Estimated by a model fitted to DFT

Compound  Method  Remark  W_sep [J/m²]
FePt(100)/hexagonal MoTe2(0001) stack  ML-predicted r²SCAN+rVV10  this method failed a lab check: work of separation  1.3